Estimates from a network trained on simulations for possibly hypothetical materials (not first-principles results)

Within ML-HSE, Sr4Cd2As2Se3 (P63/mmc) is found to have a predicted band gap of 1.39 eV.
Within ML-HSE, CsNaSi5PdS12 (P4/mbm) is found to have a predicted band gap of 3.00 eV.
Within ML-HSE, TlBaMgBiAsF5 (P3m1) is found to have a predicted band gap of 0.98 eV.
Within ML-HSE, C12H8AgBr3O3S (P-1) is found to have a predicted band gap of 3.75 eV.
Within ML-HSE, Hf24SnSi7O64 (P-42m) is found to have a predicted band gap of 6.24 eV.
Within ML-HSE, In2Si6BiAs9 (R-3) is found to have a predicted band gap of 0.89 eV.
Within ML-HSE, LaAl7Si16O40(O2)4 (P1) is found to have a predicted band gap of 5.37 eV.
Within ML-HSE, MgZnSe2 (Pna21) is found to have a predicted band gap of 3.13 eV.
Within ML-GW (G0W0 from r2SCAN), MnGa2Se3S (P1) is found to have a predicted band gap of 3.10 eV.
Within ML-HSE, NaWF6 (C2/m) is found to have a predicted band gap of 2.06 eV.
Within ML-HSE, Ba3Te2Se (Immm) is found to have a predicted band gap of 2.39 eV.
Ca7U7BiOF43 (P-1) was studied in ML-HSE, where its predicted band gap equals 3.02 eV.
ZnB2Se4 (Pmna) was studied in ML-HSE, where its predicted band gap equals 2.88 eV.
Within ML-HSE, Cd2SnTe3 (R3m) is found to have a predicted band gap of 1.27 eV.
Within ML-HSE, Na4Zn3V3Se12Cl (P-1) is found to have a predicted band gap of 1.87 eV.
Within ML-HSE, Tl3Au3I8 (C2/c) is found to have a predicted band gap of 1.68 eV.
Within ML-HSE, Ho2Mg4Bi3Sb5 (P21/m) (remark: 4f levels left out) is found to have a predicted band gap of 0.03 eV.
LaSi3Pd5Pb4 (Pmmn) was studied in ML-HSE, where its predicted band gap equals 0.00 eV.
La2U2Se9 (Pmma) was studied in ML-HSE, where its predicted band gap equals 0.00 eV.
Al2CrSe4 (P-1) was studied in ML-HSE, where its predicted band gap equals 1.09 eV.
Within ML-HSE, Zr(HBSe4)2·H2Se (P21/c) is found to have a predicted band gap of 2.28 eV.
Within ML-HSE, Hf2Zn8Cu3Au26 (C2/m) is found to have a predicted band gap of 0.00 eV.
KFeBiF6 (C2) was studied in ML-HSE, where its predicted band gap equals 3.52 eV.
LiCuSbS4 (Imma) was studied in ML-HSE, where its predicted band gap equals 0.05 eV.